# Neural-network predictions for possibly hypothetical materials (not simulated directly)

ML-G0W0 with spin-orbit coupling predicts that mercury tungsten selenide (Hg<sub>3</sub>W<sub>8</sub>Se<sub>16</sub>) (#164) has an estimated band gap of 1.30 eV.

ML-hybrid DFT (HSE06) predicts that La<sub>8</sub>Al<sub>4</sub>MoW<sub>3</sub>N<sub>20</sub> (#2) has an estimated band gap of 2.76 eV.

ML-G0W0 with spin-orbit coupling gives LaSc<sub>2</sub>HSeO<sub>4</sub> (#160) an estimated band gap of 3.28 eV.

ML-PBE0 predicts that ZrS<sub>2</sub>O<sub>7</sub> (#58) has an estimated band gap of 5.75 eV.